Surrogate-model predictions for real and hypothetical materials (not first-principles results).

crystalline Ru3YN4 on amorphous HfO2 / ML-r2SCAN meta-GGA (remark: a learned potential made the glass; this method failed a lab check) / effective work function: 3.96 eV
MoPSiTe4 [P21/c], temperature: 300 / ML-r2SCAN+rVV10 / mean lattice thermal conductivity with one isotope of each element at 300 K by the Boltzmann equation in r2SCAN: 5.5 W/(m K)